GeO_x-inserted amorphous SiO₂/HfO₂ by ML-r²SCAN (remark: a learned potential made the glass; this method failed a lab check; the HfO2 is largely crystalline) => shift in threshold voltage -0.06 V